These calculated values have been blurred a little, so none is exact

- La₂O₃ in P3̄m1, Ga diffusing interstitially, hexagonal, singly positive: approximate r2SCAN meta-GGA migration barrier (within the (0 0 1) plane) 1.73 eV
- HfZrO₄ in Pc, Au diffusing interstitially, ordered ferroelectric, triply positive: approximate r2SCAN meta-GGA (remark: r2SCAN's barrier changed by +0.33 eV from the smaller supercell to the larger, so it may not be converged in the cell's size) migration barrier (along [1 0 0]) 1.66 eV